# Predictions of a model fitted to DFT for possibly hypothetical materials

Mn4GeS8 in F222, (103) surface, from the bulk band edges / ML-r²SCAN+rVV10 / ionization potential: 5.87 eV
Ag5AsO4Te in P4/nmm, #129, (001) surface plane, from the bulk band edges / ML-HSE06 / ionization potential: 5.60 eV
Zn9CdSn2Te12 in P-1, (010) surface, from the bulk band edges / ML-HSE06 / ionization potential: 5.10 eV
Al2KGeAs in P63mc, #186, (11-20) surface plane, from the bulk band edges / ML-r²SCAN+rVV10 / ionization potential: 3.89 eV